Approximate values: calculated results with some random noise added.

In the case of the Ge-on-Al or Ge-on-Ga substitutional defect at the interface of Al0.25Ga0.75N on (0001) GaN (2.85×10¹⁴ cm⁻²), the interfacial segregation energy relative to bulk Al0.25Ga0.75N from approximate r²SCAN is -0.02 eV.
As for Sb substituting for Ge or Si at the Si/Si0.75Ge0.25(001) interface (0.83×10¹⁴ cm⁻²) (remark: the alloy is an ordered stand-in), the interfacial segregation energy relative to bulk Si0.75Ge0.25 with approximate r²SCAN comes out at about 0.1 eV.
For the Si0.75Ge0.25/Si(110) heterojunction with B on an interfacial Ge or Si site (1.19×10¹⁴ cm⁻²) (remark: the alloy is an ordered stand-in), the approximate HSE06 interfacial segregation energy relative to bulk Si0.75Ge0.25 is 0.04 eV.
Checked the approximate HSE06 interfacial segregation energy relative to bulk Al0.5Ga0.5As for the Mg-on-Al or Mg-on-Ga substitutional defect at the interface of Al0.5Ga0.5As on (001) GaAs (1.56×10¹⁴ cm⁻²) and got -0.10 eV.
Next is the Ge-on-Al or Ge-on-Ga substitutional defect at the interface of Al0.5Ga0.5As on (001) GaAs (0.78×10¹⁴ cm⁻²), where approximate r²SCAN puts the interfacial segregation energy relative to bulk GaAs at -0.08 eV.
Approximate r²SCAN | Cu as an interstitial at the interface of Si on Si0.75Ge0.25(001) (0.83×10¹⁴ per cm²) (remark: the alloy is an ordered stand-in) | interfacial segregation energy relative to bulk Si0.75Ge0.25 | -0.1 eV
The approximate r²SCAN functional places the interfacial segregation energy relative to bulk GaP for the GaP/Si(001) heterojunction with H incorporated interstitially at the interface (1.69×10¹⁴ cm⁻²) at about -0.47 eV.
Property: interfacial segregation energy relative to bulk Si0.5Ge0.5; system: P in place of Ge or Si at the interface of Si0.5Ge0.5 on Ge(001) (1.55×10¹⁴ per cm²) (remark: the alloy is an ordered stand-in); approximate HSE06 value: 0.0 eV.
In this work, the interfacial segregation energy (Ge bulk reference) for substitutional Tl on the Ge site at the GaAs/Ge(110) interface (1.46×10¹⁴ cm⁻²) at the approximate r²SCAN level is about -0.1 eV.
For a system consisting of substitutional In on Ge or Si sites at the Ge/Si(001) interface (1.69×10¹⁴ cm⁻²), the approximate r²SCAN interfacial segregation energy (Ge bulk reference) is 0.05 eV.
The approximate r²SCAN interfacial segregation energy (Si bulk reference) for the Si0.5Ge0.5/Si(111) heterojunction with Ga on an interfacial Ge or Si site (0.65×10¹⁴ cm⁻²) (remark: the alloy is an ordered stand-in) is about -0.22 eV.
Based on approximate r²SCAN, the interfacial segregation energy relative to bulk Si0.75Ge0.25 for Li in an interfacial interstitial site of the Si-on-Si0.75Ge0.25(001) heterostructure (0.83×10¹⁴ cm⁻²) (remark: the alloy is an ordered stand-in) is estimated at -0.01 eV.
[approximate r²SCAN] The interfacial segregation energy relative to bulk Si0.75Ge0.25 for the Si0.75Ge0.25/Si(001) heterojunction with S on an interfacial Ge or Si site (0.84×10¹⁴ cm⁻²) (remark: the alloy is an ordered stand-in) is about 0.02 eV.
Using approximate r²SCAN, we find that the interfacial segregation energy relative to bulk In0.25Ga0.75As for the Be-on-Ga or Be-on-In substitutional defect at the interface of In0.25Ga0.75As on (001) GaAs (1.56×10¹⁴ cm⁻²) is 0.02 eV.
